Surrogate-model predictions

## ZrRu(111) deposited on AlAs(100)
ML-r2SCAN+rVV10 results
remark: this method failed a lab check: work of separation
ideal work of separation: 3.3 J/m^2

## Ga(010)/B-terminated ReB₂(0001) (rhenium diboride structure) interface
ML-r2SCAN+rVV10 results
remark: this method has passed no lab check, and failed one on pairs that react
ideal work of separation: 1.7 J/m^2

## Co₂AlSi₂(011̄1) deposited on ε-GaSe(0001)
ML-r2SCAN+rVV10 results
remark: this method failed a lab check: work of separation
ideal work of separation: 0.4 J/m^2

## MgB₄(001) deposited on SrS(100)
ML-r2SCAN+rVV10 results
ideal work of separation: 0.9 J/m^2